Throughout this document, values are a machine-learned model's estimates of what the named functional would produce, not calculations or measurements. Some random noise has been added.

Estimated HSE06 neutral-state binding energy for GaSb with a single C interstitial sitting right next to O occupying one Sb site: about 3.3 eV.
The estimated HSE06 pair stabilization energy (energy saved by combining two neutral defects into a neutral complex) for a defect pair in SiGe, ordered as zinc blende (the real alloy is random) with one Ni atom in place of a host Ge atom next to interstitial C is 2.02 eV.
In estimated HSE06, the pair binding strength (energy by which the neutral pair lies below its separate neutral constituents) associated with the nearest-neighbour configuration of S substituting for P and a single C interstitial in InP is 0.8 eV.
For one Au atom in an interstitial position sitting between the Yb3Ge5 (AlB2 type with ordered vacancies) film and the Ge(001) surface (remark: an idealized interface), estimated r2SCAN gives the best-site segregation energy (interface minus semiconductor interior) as -3.18 eV.
Note on RuAl(110) on YF3(001) (β-YF3 structure) with 5.7 O atoms per square nanometre where the two meet (remark: this method failed a lab check: a work of adhesion's change between two substrates): work of separation (relaxed separated slabs minus the joined interface, per unit area, with the impurity on its preferred side) with estimated r2SCAN+rVV10 is about 0.8 J/m².
For an extra Sc atom between lattice sites at the junction of NbSi2 and SiGe(001) (remark: an idealized interface), the dopant segregation energy expected from estimated r2SCAN is about -2.2 eV.
